Output of a DFT surrogate for real and hypothetical materials

Within ML-r2SCAN meta-GGA, NaLi$_{2}$BO$_{3}$ (#14) (300 K) is found to have a median phonon scattering time for heat-carrying modes of 3.48 ps. Within ML-r2SCAN meta-GGA, Na$_{3}$Sc(BO$_{3}$)$_{2}$ (#14) (300 K) is found to have a median phonon scattering time for heat-carrying modes of 0.95 ps. Within ML-r2SCAN meta-GGA, Sr$_{2}$Pt$_{3}$O$_{8}$ (#12) (300 K) is found to have a median phonon scattering time for heat-carrying modes of 29.1 ps. Within ML-r2SCAN meta-GGA, Cu$_{3}$NbSe$_{2}$S$_{2}$ (#35) (300 K) is found to have a median phonon scattering time for heat-carrying modes of 34.4 ps. Sr2Zn2SnN4 (R-3m) (at 300 K) was studied in ML-r2SCAN meta-GGA, where its median phonon scattering time for heat-carrying modes equals 7.5 ps. Within ML-r2SCAN meta-GGA, Y$_{3}$Nb$_{3}$Zn$_{6}$Sb$_{6}$P$_{4}$Ru (#4) (300 K) is found to have a median phonon scattering time for heat-carrying modes of 14.3 ps. Within ML-r²SCAN+rVV10, CdInAlTeSe$_{3}$ (#1) (300 K) is found to have a median phonon scattering time for heat-carrying modes of 45 ps. Within ML-r²SCAN+U, Nd$_{3}$MoO$_{7}$ (#123) (300 K) is found to have a median phonon scattering time for heat-carrying modes of 4.4 ps. Within ML-r2SCAN meta-GGA, AcVO$_{4}$ (#88) (300 K) is found to have a median phonon scattering time for heat-carrying modes of 10.8 ps. Gd$_{4}$SeS$_{5}$ (#12) (300 K) was studied in ML-r²SCAN+rVV10, where its median phonon scattering time for heat-carrying modes equals 14.1 ps. Within ML-r2SCAN meta-GGA, FeSc$_{15}$O$_{24}$ (#148) (300 K) is found to have a median phonon scattering time for heat-carrying modes of 12.8 ps. YGa7Se20 (Cm) (at 300 K) was studied in ML-r²SCAN+rVV10, where its median phonon scattering time for heat-carrying modes equals 13.2 ps. RbNiInCl6 (P312) (at 300 K) was studied in ML-r²SCAN+U+rVV10, where its median phonon scattering time for heat-carrying modes equals 6.8 ps. Within ML-r²SCAN+rVV10, Sr$_{6}$SSe$_{5}$ (#12) (300 K) is found to have a median phonon scattering time for heat-carrying modes of 18.3 ps. K$_{2}$USnO$_{6}$ (#217) (300 K) was studied in ML-r2SCAN meta-GGA, where its median phonon scattering time for heat-carrying modes equals 3.65 ps. Within ML-r2SCAN meta-GGA, Ba3ZrAl2SiO10 (P-1) (at 300 K) is found to have a median phonon scattering time for heat-carrying modes of 10.6 ps. Within ML-r2SCAN meta-GGA, InAl(BO3)2 (R-3) (at 300 K) is found to have a median phonon scattering time for heat-carrying modes of 13.3 ps. Ag$_{2}$MnS$_{2}$ (#164) (300 K) was studied in ML-r²SCAN+U, where its median phonon scattering time for heat-carrying modes equals 1.40 ps. Within ML-r²SCAN+rVV10, CdI2 (R-3m) (at 300 K) is found to have a median phonon scattering time for heat-carrying modes of 7.2 ps. BaAg(TeO$_{3}$)$_{2}$ (#15) (300 K) was studied in ML-r2SCAN meta-GGA, where its median phonon scattering time for heat-carrying modes equals 6.2 ps. CoCu3Se4O16 (P-31m) (at 300 K) was studied in ML-r²SCAN+U, where its median phonon scattering time for heat-carrying modes equals 4.9 ps. YBi2O4I (P4/mmm) (at 300 K) was studied in ML-r2SCAN meta-GGA, where its median phonon scattering time for heat-carrying modes equals 11.0 ps. NbO(TaO$_{4}$) (#85) (300 K) was studied in ML-r²SCAN+rVV10, where its median phonon scattering time for heat-carrying modes equals 7.1 ps. Within ML-r2SCAN meta-GGA, LaAm$_{3}$O$_{6}$ (#143) (300 K) is found to have a median phonon scattering time for heat-carrying modes of 17.9 ps. Within ML-r2SCAN meta-GGA, AlCuAgF5 (P21) (at 300 K) is found to have a median phonon scattering time for heat-carrying modes of 1.34 ps. InO2 (C2/m) (at 300 K) was studied in ML-r2SCAN meta-GGA, where its median phonon scattering time for heat-carrying modes equals 17.6 ps. Within ML-r2SCAN meta-GGA, Ca$_{4}$V$_{4}$Te$_{7}$Se$_{7}$ (#7) (300 K) is found to have a median phonon scattering time for heat-carrying modes of 4.6 ps. Li$_{2}$AgSiO$_{4}$ (#121) (300 K) was studied in ML-r2SCAN meta-GGA, where its median phonon scattering time for heat-carrying modes equals 7.6 ps. Within ML-r²SCAN+rVV10, AlAsO$_{3}$ (aluminum arsenite) (#14) (300 K) is found to have a median phonon scattering time for heat-carrying modes of 17.4 ps. KNa$_{2}$BO$_{3}$ (#59) (300 K) was studied in ML-r2SCAN meta-GGA, where its median phonon scattering time for heat-carrying modes equals 2.16 ps. Within ML-r2SCAN meta-GGA, AcBO$_{3}$ (#2) (300 K) is found to have a median phonon scattering time for heat-carrying modes of 6.6 ps. Sc31GaSe32S16 (C2/m) (at 300 K) was studied in ML-r2SCAN meta-GGA, where its median phonon scattering time for heat-carrying modes equals 15.5 ps.